Properties predicted by machine learning for real and hypothetical materials (not simulated directly).

## IrRuEr₂ (P4/mmm, tetragonal), (1 0 2) face
ML-r²SCAN results
vacuum work function: 3.8 eV